Crystal & Space group & Theory & Density of states at the Fermi energy [per eV per atom] \\
\hline
Nd2Ga3Si4 & P4332 & ML-r2SCAN meta-GGA & 0.300 \\
orthorhombic CuPd$_{2}$Al$_{3}$ & Cmmm, no. 65 & ML-r2SCAN meta-GGA & 0.236 \\
TbRh4Al8 & I4/mmm & ML-r2SCAN meta-GGA & 0.410 \\
tetragonal Ti$_{3}$MoRh & I4mm, no. 107 & ML-r2SCAN meta-GGA & 0.84 \\